Machine-learning estimates, not calculations

Q: What does ML-DFT-HSE06 give for an Y–In defect pair (YHf–InHf) in baddeleyite-type HfO₂?
A: The binding energy for In_Hf′ + Y_Hf′ -> (In_Hf-Y_Hf)′′ (positive = bound) is -0.15 eV.

Q: What does ML-DFT-HSE06 give for a Nb–Be defect pair (NbAl–BeAl) in alpha-Al₂O₃?
A: The binding energy for Be_Al× + Nb_Al•• -> (Be_Al-Nb_Al)•• (positive = bound) is 0.39 eV.